Machine-learning estimates for materials that may not exist (not simulated directly).

ML-r2SCAN+rVV10 with HSE06 band edges gives CaF2-type NiSi₂(110) on a monoclinic BiVO₄(010) substrate (remark: this method failed a lab check) a barrier height ΦBn of 0.29 eV.
ML-r2SCAN+rVV10 with HSE06 band edges predicts that P42/mnm RuO2(110) on Ia-3 Lu2O3(110) (remark: this method failed a lab check) has a barrier height ΦBn of 3.56 eV.
ML-r2SCAN+rVV10 with HSE06 band edges predicts that body-centered cubic W(110) on an α-SeO₂(100) substrate (remark: this method failed a lab check) has a barrier height ΦBn of 2.39 eV.
ML-r2SCAN+rVV10 with HSE06 band edges predicts that face-centered cubic Pt(111) on a cubic Mg₃P₂(110) substrate (remark: this method failed a lab check) has a barrier height ΦBn of 0.59 eV.